| formula | method | remark | result |
|---|---|---|---|
| In0.9375Ga0.0625P/InP on InP(001) | ML-HSE06 + spin-orbit coupling | this method failed a lab check | band offset CBM(InP) − CBM(In<sub>0.9375</sub>Ga<sub>0.0625</sub>P) 0.00 eV |
| In<sub>0.75</sub>Ga<sub>0.25</sub>As<sub>0.4375</sub>P<sub>0.5625</sub>/Ga<sub>0.25</sub>In<sub>0.75</sub>As heterostructure grown on InP(001) | ML-HSE06 + spin-orbit coupling | this method failed a lab check | band offset CBM(In<sub>0.75</sub>Ga<sub>0.25</sub>As) − CBM(In<sub>0.75</sub>Ga<sub>0.25</sub>As<sub>0.4375</sub>P<sub>0.5625</sub>) -0.28 eV |
| In0.5625Al0.4375P/In0.5Al0.5As0.625P0.375 on GaAs(001) | ML-HSE06 + spin-orbit coupling | this method failed a lab check | band offset CBM(In<sub>0.5</sub>Al<sub>0.5</sub>As<sub>0.625</sub>P<sub>0.375</sub>) − CBM(In<sub>0.5625</sub>Al<sub>0.4375</sub>P) 0.04 eV |
| Ga<sub>0.5625</sub>In<sub>0.4375</sub>As/In<sub>0.1875</sub>Al<sub>0.625</sub>Ga<sub>0.1875</sub>P heterostructure grown on AlP(001) | ML-HSE06 + spin-orbit coupling | this method failed a lab check | band offset CBM(In<sub>0.1875</sub>Al<sub>0.625</sub>Ga<sub>0.1875</sub>P) − CBM(In<sub>0.4375</sub>Ga<sub>0.5625</sub>As) 0.15 eV |
| CdSe/MgSe heterostructure grown on InP(110) | ML-HSE06 + spin-orbit coupling | this method failed a lab check | band offset CBM(MgSe) − CBM(CdSe) 1.25 eV |
| Ga<sub>0.1875</sub>In<sub>0.8125</sub>As/In<sub>0.5</sub>Al<sub>0.5</sub>As<sub>0.875</sub>Sb<sub>0.125</sub> heterostructure grown on InAs(110) | ML-HSE06 + spin-orbit coupling | this method failed a lab check | band offset CBM(In<sub>0.5</sub>Al<sub>0.5</sub>As<sub>0.875</sub>Sb<sub>0.125</sub>) − CBM(In<sub>0.8125</sub>Ga<sub>0.1875</sub>As) 0.53 eV |
| Ga<sub>0.25</sub>In<sub>0.75</sub>As/Al<sub>0.5</sub>In<sub>0.5</sub>As heterostructure grown on Hg<sub>0.375</sub>Mg<sub>0.625</sub>S(110) | ML-HSE06 + spin-orbit coupling | this method failed a lab check | band offset CBM(In<sub>0.5</sub>Al<sub>0.5</sub>As) − CBM(In<sub>0.75</sub>Ga<sub>0.25</sub>As) 0.63 eV |
| Hg<sub>0.3125</sub>Zn<sub>0.6875</sub>Se<sub>0.875</sub>Te<sub>0.125</sub>/Hg<sub>0.1875</sub>Zn<sub>0.8125</sub>Se<sub>0.875</sub>Te<sub>0.125</sub> heterostructure grown on GaSb(110) | ML-HSE06 + spin-orbit coupling | this method failed a lab check | band offset CBM(Hg<sub>0.1875</sub>Zn<sub>0.8125</sub>Se<sub>0.875</sub>Te<sub>0.125</sub>) − CBM(Hg<sub>0.3125</sub>Zn<sub>0.6875</sub>Se<sub>0.875</sub>Te<sub>0.125</sub>) 0.19 eV |
| Si/GaAs heterostructure grown on Si(110) | ML-HSE06 + spin-orbit coupling | this method failed a lab check | band offset CBM(GaAs) − CBM(Si) 0.32 eV |
| Ga<sub>0.6875</sub>In<sub>0.3125</sub>As/Al<sub>0.125</sub>In<sub>0.875</sub>As heterostructure grown on In<sub>0.25</sub>Ga<sub>0.75</sub>As(001) | ML-HSE06 + spin-orbit coupling | this method failed a lab check | band offset CBM(In<sub>0.875</sub>Al<sub>0.125</sub>As) − CBM(In<sub>0.3125</sub>Ga<sub>0.6875</sub>As) -0.08 eV |
| GaP/GaP<sub>0.4375</sub>As<sub>0.5625</sub> heterostructure grown on GaAs(001) | ML-HSE06 + spin-orbit coupling | this method failed a lab check | band offset CBM(GaAs<sub>0.5625</sub>P<sub>0.4375</sub>) − CBM(GaP) 0.24 eV |
| Hg<sub>0.1875</sub>Zn<sub>0.8125</sub>S<sub>0.25</sub>Se<sub>0.75</sub>/In<sub>0.0625</sub>Ga<sub>0.9375</sub>As<sub>0.875</sub>P<sub>0.125</sub> heterostructure grown on GaAs(001) | ML-HSE06 + spin-orbit coupling | this method failed a lab check | band offset CBM(In<sub>0.0625</sub>Ga<sub>0.9375</sub>As<sub>0.875</sub>P<sub>0.125</sub>) − CBM(Hg<sub>0.1875</sub>Zn<sub>0.8125</sub>S<sub>0.25</sub>Se<sub>0.75</sub>) 0.23 eV |
| Hg0.5625Mg0.4375Se0.1875Te0.8125/Zn0.1875Cd0.0625Mg0.75Te on InSb(110) | ML-HSE06 + spin-orbit coupling | this method failed a lab check | band offset CBM(Zn<sub>0.1875</sub>Cd<sub>0.0625</sub>Mg<sub>0.75</sub>Te) − CBM(Hg<sub>0.5625</sub>Mg<sub>0.4375</sub>Se<sub>0.1875</sub>Te<sub>0.8125</sub>) 1.22 eV |
| Al<sub>0.9375</sub>In<sub>0.0625</sub>Sb/Al<sub>0.4375</sub>Ga<sub>0.5625</sub>As<sub>0.5</sub>Sb<sub>0.5</sub> heterostructure grown on AlP<sub>0.0625</sub>Sb<sub>0.9375</sub>(001) | ML-HSE06 + spin-orbit coupling | this method failed a lab check | band offset CBM(Al<sub>0.4375</sub>Ga<sub>0.5625</sub>As<sub>0.5</sub>Sb<sub>0.5</sub>) − CBM(In<sub>0.0625</sub>Al<sub>0.9375</sub>Sb) -0.51 eV |
| GaSb<sub>0.875</sub>As<sub>0.125</sub>/In<sub>0.25</sub>Al<sub>0.25</sub>Ga<sub>0.5</sub>As heterostructure grown on InP(001) | ML-HSE06 + spin-orbit coupling | this method failed a lab check | band offset CBM(In<sub>0.25</sub>Al<sub>0.25</sub>Ga<sub>0.5</sub>As) − CBM(GaAs<sub>0.125</sub>Sb<sub>0.875</sub>) -0.42 eV |
| Al<sub>0.25</sub>Ga<sub>0.75</sub>As<sub>0.1875</sub>Sb<sub>0.8125</sub>/Mg<sub>0.9375</sub>Hg<sub>0.0625</sub>Se heterostructure grown on InP(110) | ML-HSE06 + spin-orbit coupling | this method failed a lab check | band offset CBM(Hg<sub>0.0625</sub>Mg<sub>0.9375</sub>Se) − CBM(Al<sub>0.25</sub>Ga<sub>0.75</sub>As<sub>0.1875</sub>Sb<sub>0.8125</sub>) -0.15 eV |
| AlAs/Al<sub>0.9375</sub>Ga<sub>0.0625</sub>As<sub>0.3125</sub>Sb<sub>0.6875</sub> heterostructure grown on In<sub>0.375</sub>Ga<sub>0.625</sub>As(001) | ML-HSE06 + spin-orbit coupling | this method failed a lab check | band offset CBM(Al<sub>0.9375</sub>Ga<sub>0.0625</sub>As<sub>0.3125</sub>Sb<sub>0.6875</sub>) − CBM(AlAs) 0.23 eV |
| In0.0625Ga0.9375As0.6875P0.3125/ZnS0.375Se0.3125Te0.3125 on GaAs(001) | ML-HSE06 + spin-orbit coupling | this method failed a lab check | band offset CBM(ZnS<sub>0.375</sub>Se<sub>0.3125</sub>Te<sub>0.3125</sub>) − CBM(In<sub>0.0625</sub>Ga<sub>0.9375</sub>As<sub>0.6875</sub>P<sub>0.3125</sub>) 0.13 eV |
| In<sub>0.125</sub>Al<sub>0.8125</sub>Ga<sub>0.0625</sub>As<sub>0.4375</sub>P<sub>0.5625</sub>/AlP<sub>0.5</sub>As<sub>0.5</sub> heterostructure grown on In<sub>0.0625</sub>Al<sub>0.9375</sub>P(001) | ML-HSE06 + spin-orbit coupling | this method failed a lab check | band offset CBM(AlAs<sub>0.5</sub>P<sub>0.5</sub>) − CBM(In<sub>0.125</sub>Al<sub>0.8125</sub>Ga<sub>0.0625</sub>As<sub>0.4375</sub>P<sub>0.5625</sub>) -0.06 eV |
| InSb<sub>0.1875</sub>As<sub>0.8125</sub>/AlSb<sub>0.5</sub>As<sub>0.5</sub> heterostructure grown on In<sub>0.375</sub>Al<sub>0.625</sub>As(001) | ML-HSE06 + spin-orbit coupling | this method failed a lab check | band offset CBM(AlAs<sub>0.5</sub>Sb<sub>0.5</sub>) − CBM(InAs<sub>0.8125</sub>Sb<sub>0.1875</sub>) 0.96 eV |
| In0.0625Al0.625Ga0.3125N/AlN on ZnO(10−10) | ML-HSE06 + spin-orbit coupling | this method failed a lab check | band offset CBM(AlN) − CBM(In<sub>0.0625</sub>Al<sub>0.625</sub>Ga<sub>0.3125</sub>N) 0.74 eV |
| In0.6875Ga0.3125P/In0.5Ga0.5As0.9375P0.0625 on InP(110) | ML-HSE06 + spin-orbit coupling | this method failed a lab check | band offset CBM(In<sub>0.5</sub>Ga<sub>0.5</sub>As<sub>0.9375</sub>P<sub>0.0625</sub>) − CBM(In<sub>0.6875</sub>Ga<sub>0.3125</sub>P) -0.23 eV |
| Ge/ZnS0.4375Te0.5625 on InP(001) | ML-HSE06 + spin-orbit coupling | this method failed a lab check | band offset CBM(ZnS<sub>0.4375</sub>Te<sub>0.5625</sub>) − CBM(Ge) 0.71 eV |
| In<sub>0.0625</sub>Al<sub>0.875</sub>Ga<sub>0.0625</sub>N/Ga<sub>0.1875</sub>Al<sub>0.8125</sub>N heterostructure grown on GaN(0001) | ML-HSE06 + spin-orbit coupling | this method failed a lab check | band offset CBM(Al<sub>0.8125</sub>Ga<sub>0.1875</sub>N) − CBM(In<sub>0.0625</sub>Al<sub>0.875</sub>Ga<sub>0.0625</sub>N) 0.13 eV |
| Ga<sub>0.875</sub>In<sub>0.125</sub>Sb/In<sub>0.5</sub>Al<sub>0.25</sub>Ga<sub>0.25</sub>As<sub>0.5625</sub>Sb<sub>0.4375</sub> heterostructure grown on ZnTe(001) | ML-HSE06 + spin-orbit coupling | this method failed a lab check | band offset CBM(In<sub>0.5</sub>Al<sub>0.25</sub>Ga<sub>0.25</sub>As<sub>0.5625</sub>Sb<sub>0.4375</sub>) − CBM(In<sub>0.125</sub>Ga<sub>0.875</sub>Sb) -0.27 eV |
| AlP0.8125Sb0.1875/Al0.5625Ga0.4375As0.4375P0.5625 on GaP0.625Sb0.375(110) | ML-HSE06 + spin-orbit coupling | this method failed a lab check | band offset CBM(Al<sub>0.5625</sub>Ga<sub>0.4375</sub>As<sub>0.4375</sub>P<sub>0.5625</sub>) − CBM(AlP<sub>0.8125</sub>Sb<sub>0.1875</sub>) 0.28 eV |
| Zn0.125Cd0.875S0.25Se0.75/In0.75Ga0.25As on InAs(110) | ML-HSE06 + spin-orbit coupling | this method failed a lab check | band offset CBM(In<sub>0.75</sub>Ga<sub>0.25</sub>As) − CBM(Zn<sub>0.125</sub>Cd<sub>0.875</sub>S<sub>0.25</sub>Se<sub>0.75</sub>) -0.36 eV |
| In<sub>0.625</sub>Al<sub>0.25</sub>Ga<sub>0.125</sub>As/Ga<sub>0.5625</sub>In<sub>0.4375</sub>Sb heterostructure grown on AlSb(001) | ML-HSE06 + spin-orbit coupling | this method failed a lab check | band offset CBM(In<sub>0.4375</sub>Ga<sub>0.5625</sub>Sb) − CBM(In<sub>0.625</sub>Al<sub>0.25</sub>Ga<sub>0.125</sub>As) 0.48 eV |
| In<sub>0.4375</sub>Al<sub>0.375</sub>Ga<sub>0.1875</sub>As/In<sub>0.3125</sub>Al<sub>0.6875</sub>As<sub>0.9375</sub>P<sub>0.0625</sub> heterostructure grown on Zn<sub>0.625</sub>Cd<sub>0.375</sub>Se(001) | ML-HSE06 + spin-orbit coupling | this method failed a lab check | band offset CBM(In<sub>0.3125</sub>Al<sub>0.6875</sub>As<sub>0.9375</sub>P<sub>0.0625</sub>) − CBM(In<sub>0.4375</sub>Al<sub>0.375</sub>Ga<sub>0.1875</sub>As) 0.41 eV |
| Ge<sub>0.59375</sub>Si<sub>0.40625</sub>/In<sub>0.1875</sub>Al<sub>0.25</sub>Ga<sub>0.5625</sub>As<sub>0.9375</sub>Sb<sub>0.0625</sub> heterostructure grown on Ge(001) | ML-HSE06 + spin-orbit coupling | this method failed a lab check | band offset CBM(In<sub>0.1875</sub>Al<sub>0.25</sub>Ga<sub>0.5625</sub>As<sub>0.9375</sub>Sb<sub>0.0625</sub>) − CBM(Si<sub>0.40625</sub>Ge<sub>0.59375</sub>) 0.22 eV |
| Ge/Ga<sub>0.3125</sub>Al<sub>0.6875</sub>As heterostructure grown on GaAs(001) | ML-HSE06 + spin-orbit coupling | this method failed a lab check | band offset CBM(Al<sub>0.6875</sub>Ga<sub>0.3125</sub>As) − CBM(Ge) 0.17 eV |
| Ga<sub>0.5625</sub>In<sub>0.4375</sub>As/ZnSe heterostructure grown on GaAs(001) | ML-HSE06 + spin-orbit coupling | this method failed a lab check | band offset CBM(ZnSe) − CBM(In<sub>0.4375</sub>Ga<sub>0.5625</sub>As) 0.48 eV |